Estimated by a model fitted to DFT

{"formula": "wurtzite AlN", "sg": "P63mc", "case": "C on Al's site next to Mg on Al's site", "xc": "surrogate HSE06", "binding energy for Fermi level at the conduction band minimum (positive means attraction) [eV]": -0.96}
{"formula": "quartz (SiO2)", "sg": "P3_221", "case": "complex of B on the Si site and a vanadium interstitial", "xc": "ML-estimated HSE06", "binding energy for neutral defects (positive means attraction) [eV]": 5.52}
{"formula": "ordered Hf0.5Zr0.5O2", "sg": "Pc", "case": "La–K complex (La_Hf–K_i), ordered alloy", "xc": "surrogate HSE06", "binding energy for (La_Hf-K_i) (q = +2) from La_Hf (q = +1) + K_i (q = +1) (positive means attraction) [eV]": 0.08}
{"formula": "c-Si", "case": "Cr–Cu complex (Cr_i–Cu_i)", "xc": "ML-predicted HSE06", "binding energy for (Cr_i-Cu_i) (q = +1) from Cr_i (q = +1) + Cu_i (q = 0) (positive means attraction) [eV]": 0.58}
{"formula": "beta-SiC", "case": "B–F complex (B_Si–F_i)", "xc": "surrogate HSE06", "binding energy for Fermi level at the conduction band minimum (positive means attraction) [eV]": -0.52}
{"formula": "HfO2", "sg": "Pca2_1", "case": "W–Fe complex (W_Hf–Fe_i)", "xc": "ML-predicted HSE06", "binding energy for (W_Hf-Fe_i) (q = -2) from W_Hf (q = -2) + Fe_i (q = 0) (positive means attraction) [eV]": 0.98}
{"formula": "theta-Al2O3", "case": "Mo–W complex (Mo_Al–W_Al)", "xc": "surrogate HSE06", "binding energy for (Mo_Al-W_Al) (q = -2) from Mo_Al (q = -1) + W_Al (q = -1) (positive means attraction) [eV]": 0.73}
{"formula": "InGaZnO4", "sg": "P2/m", "case": "Zr on Ga's site next to interstitial O, an ordered alloy", "xc": "estimated HSE06", "binding energy for Fermi level in the middle of the gap (positive means attraction) [eV]": 0.31}
{"formula": "diamond (C)", "case": "Sb–Sn complex (Sb_C–Sn_C)", "xc": "ML-HSE06", "binding energy for (Sb_C-Sn_C) (q = -1) from Sb_C (q = +1) + Sn_C (q = 0) + 2 e⁻ (positive means attraction) [eV]": -3.05}
{"formula": "zincblende Si0.5Ge0.5", "case": "Co–Fe complex (Co_Ge–Fe_i), ordered alloy", "xc": "ML-estimated HSE06", "binding energy for (Co_Ge-Fe_i) (q = -1) from Co_Ge (q = -1) + Fe_i (q = 0) (positive means attraction) [eV]": 0.49}
{"formula": "cubic BAs", "sg": "F-43m", "case": "Re on B's site next to interstitial Co", "xc": "estimated HSE06", "binding energy for neutral defects (positive means attraction) [eV]": 0.71}
{"formula": "beta-Si3N4", "sg": "P63/m", "case": "La on Si's site next to interstitial O", "xc": "ML-HSE06", "binding energy for (La_Si-O_i) (q = -2) from La_Si (q = -1) + O_i (q = -1) (positive means attraction) [eV]": 0.33}
{"formula": "zincblende InP", "sg": "F-43m", "case": "Li–Sn complex (Li_In–Sn_In)", "xc": "ML-HSE06", "binding energy for (Li_In-Sn_In) (q = -1) from Li_In (q = -2) + Sn_In (q = +1) (positive means attraction) [eV]": 0.6}
{"formula": "wurtzite GaN", "case": "N–Ni complex (N_i–Ni_i)", "xc": "surrogate HSE06", "binding energy for Fermi level at the valence band maximum (positive means attraction) [eV]": -1.26}
{"formula": "zircon-type HfSiO4", "case": "Al–In complex (Al_Si–In_Hf)", "xc": "ML-predicted HSE06", "binding energy for neutral defects (positive means attraction) [eV]": 0.61}
{"formula": "rhombohedral LaAlO3", "sg": "R-3c", "case": "Zr on La's site next to a vacancy of O", "xc": "estimated HSE06", "binding energy for Fermi level in the middle of the gap (positive means attraction) [eV]": 0.18}
{"formula": "monoclinic ZrO2", "sg": "P21/c", "case": "C on Zr's site next to In on Zr's site", "xc": "ML-estimated HSE06", "binding energy for (C_Zr-In_Zr) (q = -1) from C_Zr (q = 0) + In_Zr (q = -1) (positive means attraction) [eV]": 0.4}
{"formula": "cubic GaSb", "case": "C–Si complex (C_Sb–Si_Sb)", "xc": "surrogate HSE06", "binding energy for (C_Sb-Si_Sb) (q = -2) from C_Sb (q = -1) + Si_Sb (q = -1) (positive means attraction) [eV]": -0.32}
{"formula": "rocksalt MgO", "case": "K–S complex (K_Mg–S_O)", "xc": "ML-HSE06", "binding energy for neutral defects (positive means attraction) [eV]": 0.86}
{"formula": "2H-WS2", "sg": "P63/mmc", "case": "Be on W's site next to N on S's site", "xc": "estimated HSE06", "binding energy for (Be_W-N_S) (q = 0) from Be_W (q = 0) + N_S (q = 0) (positive means attraction) [eV]": 0.19}
{"formula": "ceria (CeO2)", "sg": "Fm-3m", "case": "P–Zn complex (P_O–Zn_Ce)", "xc": "surrogate HSE06", "binding energy for neutral defects (positive means attraction) [eV]": 4.26}
{"formula": "Ge-I", "case": "complex of substitutional In and substitutional vanadium", "xc": "ML-HSE06", "binding energy for neutral defects (positive means attraction) [eV]": 1.4}
{"formula": "molybdenite (MoS2)", "sg": "P6_3/mmc", "case": "F–Ga complex (F_S–Ga_Mo)", "xc": "ML-estimated HSE06", "binding energy for neutral defects (positive means attraction) [eV]": 1.62}
{"formula": "rutile TiO2", "case": "Ag–Si complex (Ag_Ti–Si_Ti)", "xc": "ML-predicted HSE06", "binding energy for (Ag_Ti-Si_Ti) (q = -1) from Ag_Ti (q = -1) + Si_Ti (q = 0) (positive means attraction) [eV]": 0.39}
{"formula": "CuAu-I ordered InGaAs2", "sg": "P-4m2", "case": "La on In's site next to interstitial Ni, an ordered alloy", "xc": "ML-HSE06", "binding energy for (La_In-Ni_i) (q = 0) from La_In (q = 0) + Ni_i (q = 0) (positive means attraction) [eV]": 0.17}
{"formula": "wurtzite ZnO", "sg": "P6_3mc", "case": "N–Re complex (N_O–Re_Zn)", "xc": "estimated HSE06", "binding energy for (N_O-Re_Zn) (q = +2) from N_O (q = 0) + Re_Zn (q = +2) (positive means attraction) [eV]": 2.05}
{"formula": "cubic Sc2O3", "case": "Ca–Mo complex (Ca_Sc–Mo_Sc)", "xc": "ML-predicted HSE06", "binding energy for (Ca_Sc-Mo_Sc) (q = +1) from Ca_Sc (q = -1) + Mo_Sc (q = +2) (positive means attraction) [eV]": 0.63}
{"formula": "zinc-blende ZnS", "sg": "F-43m", "case": "O on S's site next to Si on Zn's site", "xc": "ML-estimated HSE06", "binding energy for (O_S-Si_Zn) (q = 0) from O_S (q = 0) + Si_Zn (q = 0) (positive means attraction) [eV]": 0.84}
{"formula": "cubic GaAs", "case": "Be–Li complex (Be_i–Li_i)", "xc": "surrogate HSE06", "binding energy for Fermi level at the valence band maximum (positive means attraction) [eV]": -0.57}
{"formula": "bixbyite In2O3", "case": "Mo–Ti complex (Mo_In–Ti_In)", "xc": "surrogate HSE06", "binding energy for (Mo_In-Ti_In) (q = +4) from Mo_In (q = +3) + Ti_In (q = +1) (positive means attraction) [eV]": -0.76}
{"formula": "rutile GeO2", "case": "Te–Cr complex (Te_O–Cr_i)", "xc": "ML-estimated HSE06", "binding energy for (Te_O-Cr_i) (q = +1) from Te_O (q = 0) + Cr_i (q = +1) (positive means attraction) [eV]": 0.44}
{"formula": "zircon-type ZrSiO4", "case": "Cl–H complex (Cl_i–H_i)", "xc": "ML-HSE06", "binding energy for Fermi level at the valence band maximum (positive means attraction) [eV]": -0.3}